Estimates for ideal, clean interfaces

ML-predicted r2SCAN+rVV10 run on hexagonal Ti(10-11)/hexagonal LaCu2(10-11) junction finished: work of interfacial separation = 2.91 J m-2
ML-predicted r2SCAN+rVV10 run on bcc Na(110)/cubic LiCl(100) junction (remark: this method failed a lab check: work of separation) finished: work of interfacial separation = 0.23 J m-2
ML-predicted r2SCAN+rVV10 run on P4/nmm LaCuOS(102) on Cmc21 Sr2Nb2O7(010) finished: work of interfacial separation = 0.91 J m-2
ML-predicted r2SCAN+rVV10 run on tetragonal TiGa3(101)/rock-salt NaI(100) junction (remark: this method failed a lab check: work of separation) finished: work of interfacial separation = 0.36 J m-2
ML-predicted r2SCAN+rVV10 run on cubic BaSe(100)/rhombohedral LaCuO2(11-20) junction finished: work of interfacial separation = 0.57 J m-2
ML-predicted r2SCAN+rVV10 run on fcc Cu(110)/cubic SrTl(100) junction finished: work of interfacial separation = 2.13 J m-2
ML-predicted r2SCAN+rVV10 run on hexagonal WC(11-20)/hexagonal BN(0001) junction (remark: this method failed a lab check: work of separation) finished: work of interfacial separation = 0.65 J m-2
ML-predicted r2SCAN+rVV10 run on tetragonal W5Si3(110)/CsCl-type ThTe(110) junction finished: work of interfacial separation = 2.51 J m-2
ML-predicted r2SCAN+rVV10 run on P63/mmc Cd(10-11) on I-42m Ag2ZnSnS4(001) (remark: this method failed a lab check: work of separation) finished: work of interfacial separation = 0.93 J m-2
ML-predicted r2SCAN+rVV10 run on orthorhombic Mo2C(101)/bcc Li(100) junction finished: work of interfacial separation = 2.52 J m-2
ML-predicted r2SCAN+rVV10 run on cubic BP(110)/rhombohedral SmSI(0001) junction finished: work of interfacial separation = 0.17 J m-2
ML-predicted r2SCAN+rVV10 run on tetragonal YSi2(001)/tetragonal ScPO4(110) junction (remark: this method failed a lab check: work of separation) finished: work of interfacial separation = 0.35 J m-2
ML-predicted r2SCAN+rVV10 run on cubic FeCo(110)/monoclinic CoGe(110) junction finished: work of interfacial separation = 3.82 J m-2
ML-predicted r2SCAN+rVV10 run on film of Pt(001) on HfSi(210) (FeB type) (remark: this method has passed no lab check, and failed one on pairs that react) finished: work of separation (WoS) = 4.86 J m-2
ML-predicted r2SCAN+rVV10 run on orthorhombic IrGe(001)/grossite CaAl4O7(100) junction (remark: this method failed a lab check: work of separation) finished: work of interfacial separation = 0.9 J m-2
ML-predicted r2SCAN+rVV10 run on B2 YAg(100)/rock-salt TbAs(100) junction finished: work of interfacial separation = 2.19 J m-2
ML-predicted r2SCAN+rVV10 run on ferroelectric orthorhombic HfO2(100)/ferroelectric orthorhombic ZrO2(110) junction finished: work of interfacial separation = 2.37 J m-2
ML-predicted r2SCAN+rVV10 run on tetragonal Ta3B2(110)/tetragonal TiSb2(101) junction finished: work of interfacial separation = 3.55 J m-2
ML-predicted r2SCAN+rVV10 run on WC-type ZrTe(10-10)/hexagonal BN(0001) junction (remark: this method failed a lab check: work of separation) finished: work of interfacial separation = 0.34 J m-2
ML-predicted r2SCAN+rVV10 run on tetragonal Ba3In2O6(001)/xenotime TbPO4(110) junction finished: work of interfacial separation = 0.75 J m-2
ML-predicted r2SCAN+rVV10 run on cubic Cs2TeCl6(111)/post-perovskite CaPtO3(010) junction finished: work of interfacial separation = 1.12 J m-2
ML-predicted r2SCAN+rVV10 run on cubic LaSn3(110)/tetragonal PdHg(110) junction finished: work of interfacial separation = 1.6 J m-2
ML-predicted r2SCAN+rVV10 run on orthorhombic NiSi(001)/orthorhombic ScAlN2(110) [wurtzite (10-10)] junction (remark: this method failed a lab check: work of separation) finished: work of interfacial separation = 3.15 J m-2
ML-predicted r2SCAN+rVV10 run on hexagonal LaCu2(10-11)/hexagonal ZnO(10-10) junction (remark: this method failed a lab check: work of separation) finished: work of interfacial separation = 2.42 J m-2
ML-predicted r2SCAN+rVV10 run on P63/mmc Hf(10-11) on Pm-3m HfRu(100) finished: work of interfacial separation = 5.71 J m-2
ML-predicted r2SCAN+rVV10 run on cubic YSe(100)/cubic SrTl(111) junction finished: work of interfacial separation = 0.87 J m-2
ML-predicted r2SCAN+rVV10 run on AlB2-type YSi2(10-10)/hexagonal Sc5Si3(0001) junction finished: work of interfacial separation = 2.68 J m-2
ML-predicted r2SCAN+rVV10 run on rock-salt NdTe(100)/tetragonal Mo2B(101) junction finished: work of interfacial separation = 2.28 J m-2
ML-predicted r2SCAN+rVV10 run on Cmcm InI(010) on Fm-3m Li2Te(110) finished: work of interfacial separation = 0.39 J m-2
ML-predicted r2SCAN+rVV10 run on orthorhombic AlGaN2(100) [wurtzite (11-20)]/orthorhombic RbO(011) junction finished: work of interfacial separation = 0.51 J m-2
ML-predicted r2SCAN+rVV10 run on α2-Ti3Al(0001)/cubic ZnGa2O4(111) junction (remark: this method failed a lab check: work of separation) finished: work of interfacial separation = 3.54 J m-2
ML-predicted r2SCAN+rVV10 run on monoclinic CuAl(11-2)/cubic FeSi(110) junction (remark: this method failed a lab check: work of separation) finished: work of interfacial separation = 3.67 J m-2